# Estimates from a network trained on simulations (not first-principles results)

Crystal, Space group, Functional, Hydrostatic bulk modulus [GPa]
tristrontium tellurate, #62, ML-DFT (r2SCAN), 100
V₆NiCo, #200, ML-DFT (r2SCAN), 221
Ca(HSeO₄)₂·H₂O, #14, ML-r2SCAN+rVV10, 30
La₄YBa₂, #166, ML-DFT (r2SCAN), 16
Ca₂V₆InSnN₃, #11, ML-DFT (r2SCAN), 90
BaHf₃Si₃O₁₃, #1, ML-DFT (r2SCAN), 113
V₄InSi, #187, ML-DFT (r2SCAN), 121
Eu₄Zn₄NiRh₃, #62, ML-DFT (r2SCAN), 71
Sc₄HfPt₅, #123, ML-DFT (r2SCAN), 156
ordered MnTe₀.₅S₁.₅, #6, ML-r2SCAN+rVV10, 27
CsCo₁₀Pt₂W₈, #156, ML-DFT (r2SCAN), 128
Ca₂MgMoO₆, #148, ML-DFT (r2SCAN), 136
ZrSc₅, #191, ML-DFT (r2SCAN), 61
Cs₂NaBP₂, #12, ML-r2SCAN+rVV10, 18
MoCo₅Ga₄, #123, ML-DFT (r2SCAN), 175
Ca5Mn3Zn8GaCu6, P1, ML-DFT (r2SCAN), 64
CrVF₄, #12, ML-r2SCAN+U, 73
Sr₂PtN₂, #139, ML-DFT (r2SCAN), 76
ordered AsSe₀.₅S₁.₅, #187, ML-r2SCAN+rVV10, 14
Sr₂Au₄InGe₃, #115, ML-DFT (r2SCAN), 78
Ca₂RhAgN, #123, ML-DFT (r2SCAN), 74
CuZr₂Te₄, #227, ML-DFT (r2SCAN), 61
Ta₄SiS₂, #140, ML-DFT (r2SCAN), 130
Sc₄ZrN, #10, ML-DFT (r2SCAN), 79
Sc₁₅Si₉As₆Pt₁₀, #63, ML-DFT (r2SCAN), 132
PuSe₅, #63, ML-r2SCAN+rVV10, 25
ZrCuSnGePd, #65, ML-DFT (r2SCAN), 125
neptunium monoarsenide, #225, ML-r2SCAN+rVV10, 79
Ta3V3MoSe14, Cm, ML-DFT (r2SCAN), 35
Y₂RhNi₃, #194, ML-DFT (r2SCAN), 136
VNb6Pt6, R-3m, ML-DFT (r2SCAN), 237
C₁₀H₇F₂Cu₃O, #2, ML-r2SCAN+rVV10, 19